Estimates from a network trained on simulations for real and hypothetical materials

| crystal | space group | method | θ_D [K] |
|---|---|---|---|
| LiMn2NiGeO7 | P-1 | ML-r2SCAN+U | 602 |
| In15GaAl4 | P4/mmm | ML-DFT-r2SCAN | 120 |
| Pd5SbTe | P4/mmm | ML-DFT-r2SCAN | 187 |
| Ba2AgZn3 | Fmmm | ML-DFT-r2SCAN | 142 |
| Sr3(GaN2)2 | Immm | ML-DFT-r2SCAN | 401 |
| GaInF6 | C2 | ML-r2SCAN+U | 367 |
| CaTaRh2 | P4/mmm | ML-DFT-r2SCAN | 282 |
| Co3Si12Bi4Sb9 | P4mm | ML-r2SCAN+rVV10 | 313 |